compound; space group; functional; resistivity at 300 K [μΩ cm]
Ta2Al3Te4Se4; P-43m; ML-DFT (PBEsol); 175
Tb3MgGe2; C222_1; ML-r2SCAN meta-GGA; 90
MgPd12Cd3; Im-3m; ML-r2SCAN meta-GGA; 13.6
LaMg15; P-6m2; ML-r2SCAN meta-GGA; 23.4
ReB; Cmcm; ML-r2SCAN meta-GGA; 18.4
MgMnFe2C; P4/mmm; ML-r2SCAN meta-GGA; 41.3
La5ZrC5; C2/m; ML-r2SCAN meta-GGA; 122
AlGa2Ni2; P212121; ML-PBEsol + spin-orbit coupling; 14.5
Y2Si; I4/mcm; ML-r2SCAN meta-GGA; 60
Hf5Ir3; P6_122; ML-r2SCAN meta-GGA; 138
Fe2Co2BSb2; I4/m; ML-r2SCAN meta-GGA; 49
Y12Ru6Ge; Im-3; ML-r2SCAN meta-GGA; 177
HfRu3; P6_3/mmc; ML-PBEsol + spin-orbit coupling; 61
Cd2Ni12P7; P-6; ML-r2SCAN meta-GGA; 80
Y4SiAsRu2AuC; R-3m; ML-r2SCAN meta-GGA; 76
Sc2AsS; P-4m2; ML-r2SCAN meta-GGA; 19.8
HfAlIn3Cu; R3; ML-r2SCAN meta-GGA; 20.8
HfPdRe2; Fm-3m; ML-DFT (PBEsol); 31.9
CeCdZr; P6_3/mmc; ML-DFT (PBEsol); 96
Y2ZnNiAu; P3; ML-DFT (PBEsol); 63
Ti4Sb3N; R-3m; ML-r2SCAN meta-GGA; 69
In7SnS12; R-3; ML-r2SCAN meta-GGA; 75
Ca3Y5S8; R-3m; ML-r2SCAN meta-GGA; 25.5
Au3TiTe4; P-43m; ML-PBEsol + spin-orbit coupling; 114
Li4B3C5; P6_3/mmc; ML-r2SCAN meta-GGA; 9.5
MgV6S12; P2_1/m; ML-r2SCAN meta-GGA; 213
Y9LuZn10Ni3; Pbam; ML-r2SCAN meta-GGA; 73
ScAgSi; Pnma; ML-r2SCAN meta-GGA; 61
Pd5HgSb; P4/mmm; ML-PBEsol + spin-orbit coupling; 8.2
Li8Ho3Fe4N6; P4_2/mmc; ML-r2SCAN meta-GGA; 37.1
SmSn3Bi; P-1; ML-r2SCAN meta-GGA; 42.6
ZrSn2Pd7Pt; C2/m; ML-r2SCAN meta-GGA; 20.7